formula	space group	system	method	remark	result
Ca1 Ga1 Ni1	Pnma	-	ML-r2SCAN meta-GGA	-	estimated energy gap 0.0 eV
Ru (0001) in contact with spinel-type ZnAl$_2$O$_4$ (001)	-	-	ML-r2SCAN+rVV10 with HSE06 band edges	-	Schottky barrier height for electrons 2.7 eV
Cu1 O5 Ta1 Ti1	C2/m	-	ML-r2SCAN meta-GGA	-	enthalpy of formation -2.6 eV per atom
Nd3AlC3	Pmma	-	ML-r2SCAN+D4	-	modulus of elasticity in shear 42 GPa
Cd1 S2 Zn1	P$\bar{4}$m2	interchange of one Cd atom and one Zn atom, charge: 0	ML-r2SCAN+rVV10	-	formation energy of a close antisite pair -0.1 eV
Ba2 S4 Zr1	I4/mmm	-	ML-r2SCAN and r2SCAN+rVV10	-	high-frequency dielectric constant 6.5
O6 Re1 Sn1 W1	Cc	-	ML-HSE06 hybrid DFT	-	high-frequency dielectric constant 7.5
Ba1 Rh2 Zn2	P2$_1$/c	interchange of one Rh atom and one Zn atom, charge: 0	ML-r2SCAN meta-GGA	-	formation energy of a close antisite pair 1.0 eV
O31 Ti16	Cm	-	ML-r2SCAN+U+rVV10	-	average electron effective mass 7 m0
junction between β-(Al$_{0.625}$Ga$_{0.375}$)$_2$O$_3$ and β-Al$_{0.75}$In$_{0.25}$GaO$_3$ on a (001) β-Al$_{0.75}$Ga$_{1.25}$O$_3$ substrate	-	-	an ML model of a dielectric-dependent hybrid + spin-orbit coupling	this method failed a lab check	CBO (second layer relative to the first layer) -0.8 eV
Hf5 In2 Zn2	P$\bar{6}$2m	-	ML-r2SCAN meta-GGA	-	average linear thermal expansion coefficient at 300 K 9 ppm/°C
Ba2 Bi1 La1 O6	C2/m	substitutional N on the O site (N$_{\mathrm{O}}$)	ML-r2SCAN with HSE06 band edges	further charges may be stable	(-/0) CTL above the VBM 2.0 eV
Mg (10$\bar{1}$0)/ML MoSSe (S side down) contact	-	-	ML-r2SCAN+rVV10 with HSE06 band edges	this method failed a lab check	Schottky barrier height for electrons 0.3 eV
Sc3 Si3 Y1	C2/m	-	ML-HSE06 hybrid DFT	-	estimated energy gap 0.0 eV
K2SnSe3	P-1	(001) surface	ML-r2SCAN meta-GGA	-	valence band maximum below the vacuum level 5.2 eV
Al1 La1 Lu6 O18 Sr6	R$\bar{3}$	-	ML-r2SCAN meta-GGA	without LO-TO splitting	highest optical phonon frequency at Γ 685 cm-1
Mo3Lu on amorphous Al2O3	-	-	ML-r2SCAN meta-GGA	a learned potential made the glass; this method failed a lab check	effective work function of the metal on the dielectric 3.6 eV
copper germanium sulfide (Cu$_2$GeS$_3$)	Imm2	neutral Ge-site vacancy (V$_{\mathrm{Ge}}$), μ_Ge at the Ge-rich limit	ML-r2SCAN meta-GGA	-	E$_f$ 1.8 eV
In6Se7	P21/m	N on Se's site, in the growth that favours it most	ML-r2SCAN+rVV10 with HSE06 band edges	further charges may be stable	defect formation energy with E$_F$ halfway between the VBM and CBM 2.4 eV
As1 Ba3 La2 O15 Ta1 Ti2	P$\bar{3}$m1	-	ML-HSE06 hybrid DFT	-	estimated energy gap 4.0 eV
Zr7PtB8N2	P-6m2	-	ML-r2SCAN meta-GGA	-	modulus of elasticity in shear 160 GPa
Ca1 O3 Pu1	R3c	-	ML-r2SCAN meta-GGA	-	r2SCAN-calculated ε$_{inf}$ 4.8
CsPt9AgPBi2	Amm2	-	ML-r2SCAN meta-GGA	-	modulus of elasticity in shear 32 GPa
amorphous Fe77Ga13In10 oxide	-	-	ML-r2SCAN+rVV10	a learned potential made the glass	formation energy E$_f$ -2.0 eV per atom
a-Ba$_{0.79}$As$_{0.21}$	-	-	ML-r2SCAN+rVV10	a learned potential made the glass	mass per unit volume 4.7 g/cm^3
BaSrGe	Pnma	(101) surface	ML-DFT (PBEsol)	-	E$_{surf}$ 0.6 J m-2
Pd (111)/ML MoTe$_2$ contact	-	-	ML-r2SCAN+rVV10 with HSE06 band edges	this method failed a lab check	Schottky barrier height for electrons 0.9 eV
In1 Si1 Sr1	P6$_3$/mmc	-	ML-r2SCAN meta-GGA	-	modulus of elasticity in shear 32 GPa
Ca (001) in contact with rutile-type RuO$_2$ (101)	-	-	ML-r2SCAN+rVV10	this method failed a lab check	interfacial cleavage energy 3.7 J m-2
amorphous Ge33Sb13Si26Te28	-	-	ML-r2SCAN+rVV10	a learned potential made the glass	elastic modulus 45 GPa
non-crystalline Ta$_{0.5}$Ti$_{0.34}$Zr$_{0.16}$O$_{2.25}$	-	-	ML-r2SCAN meta-GGA	a learned potential made the glass	zero-frequency dielectric constant 23
junction between KNbO$_3$ and KTa$_{0.5}$Nb$_{0.5}$O$_3$ on a (001) Sr$_{0.5}$Pb$_{0.5}$Zr$_{0.25}$Sn$_{0.75}$O$_3$ substrate	-	-	an ML model of a dielectric-dependent hybrid + spin-orbit coupling	this method failed a lab check	VBO (first layer relative to the second layer) 0.1 eV